Estimated by a model fitted to DFT

surrogate r2SCAN+rVV10 gives ZrSi2 (021) covered by MgAg (110) a separation work of 1.94 J m-2.
surrogate r2SCAN+rVV10 gives Pm-3m Ti3AlC(100) on Pm-3m BaSnO3(100) (remark: this method failed a lab check: work of separation) a separation work of 3.71 J m-2.
surrogate r2SCAN+rVV10 predicts that MgAl2O4 (111) covered by K3P (0001) has a separation work of 2.08 J m-2.
surrogate r2SCAN+rVV10 predicts that RbBr (110) covered by Pd2Si (10-10) (remark: this method failed a lab check: work of separation) has a separation work of 0.52 J m-2.
surrogate r2SCAN+rVV10 gives Te (10-10) covered by YPO4 (100) a separation work of 0.34 J m-2.
surrogate r2SCAN+rVV10 gives Im-3m Na(100) on P-3m1 BaMg2P2(10-11) (remark: this method failed a lab check: work of separation) a separation work of 0.47 J m-2.
surrogate r2SCAN+rVV10 gives P63mc CdSe(10-10) on P-3m1 SrMg2Bi2(10-11) a separation work of 0.55 J m-2.
surrogate r2SCAN+rVV10 predicts that Pbcn W2C(101) on Cmce LaOS(110) (remark: this method failed a lab check: work of separation) has a separation work of 2.9 J m-2.